ML estimates for known or invented materials.

With an ML model of the study of adsorption in HSE06 (starting from r²SCAN's structures), we obtain for a VCu3O5(010) slab in P-1 an E_ads of NH3 (HSE06) of -1.0 eV.